Machine-learning estimates, not calculations

P3_121 BeF2 (10-10) grown on Pm-3m Ca3PN (110)
functional: surrogate r²SCAN+rVV10
work of separation per unit area: 0.93 J/m²

P2_1/m HfS3 (001) grown on Pm-3m K3OI (100)
functional: surrogate r²SCAN+rVV10
work of separation per unit area: 0.54 J/m²

C2/m Pt3Si (11-1) grown on F-43m GaAs (110)
functional: surrogate r²SCAN+rVV10
remark: this method failed a lab check: work of separation
work of separation per unit area: 1.86 J/m²

film of La (001) on CrB-structured YSi (111)
functional: surrogate r²SCAN+rVV10
remark: this method has passed no lab check, and failed one on pairs that react
interface separation energy: 1.75 J/m²

Fm-3m TaC (100) grown on Fm-3m ErAs (100)
functional: surrogate r²SCAN+rVV10
work of separation per unit area: 1.25 J/m²

film of Bi (0001) on cuprite-structured Cu2O (111)
functional: surrogate r²SCAN+rVV10
remark: this method failed a lab check: a work of adhesion's change between two substrates
interface separation energy: 0.84 J/m²

P6_3/mmc AuSn (10-11) grown on P6_3/mmc Ti2GaN (10-10)
functional: surrogate r²SCAN+rVV10
work of separation per unit area: 1.59 J/m²

Pnma Cr3C2 (001) grown on Cmc2_1 Ca3Ti2O7 (100)
functional: surrogate r²SCAN+rVV10
remark: this method failed a lab check: work of separation
work of separation per unit area: 1.59 J/m²